Rough figures, taken from calculations and perturbed at random

With approximate HSE06, we obtain for a vacancy of O next to a vacancy of O in monoclinic HfO2 (P21/c) a binding energy (V_O′ + V_O′ ⇌ (V_O–V_O)′′, energy cost of separating the pair) of 0.98 eV.